crystal	space group	functional	remark	result
TlP3O4F2	C2/m	ML-r2SCAN+rVV10	-	formation enthalpy -1.95 eV/atom
Ag3K2NaAs2(10-17) slab	R-3m	ML-r2SCAN+rVV10	-	ionization potential (IP) 3.21 eV
alpha-Mn-type Re24Sc5(1 1 0) slab	-	ML-RPBE	-	DFT (RPBE) adsorption energy for O* -2.09 eV
TiAl2/AlN(10-10) interface	-	ML-r2SCAN	-	interfacial energy 2.13 J/m2
a-Ge0.7Al0.3O1.59N0.18–MoS2 monolayer interface	-	ML-r2SCAN with hybrid band edges	a learned potential made the glass; this method failed a lab check	conduction band discontinuity (barrier for electrons) 0.86 eV
VPd2/diamond(110) interface	-	ML-r2SCAN	-	interfacial energy 3.80 J/m2
6H SiC(10-10) on top of BaSiF6(10-10) [R-3m]	-	ML-r2SCAN+rVV10	this method failed a lab check	work of separation 0.58 J/m2
KBr(100) [Fm-3m] on top of Na2O(111) [Fm-3m]	-	ML-r2SCAN+rVV10	this method failed a lab check	work of separation 0.21 J/m2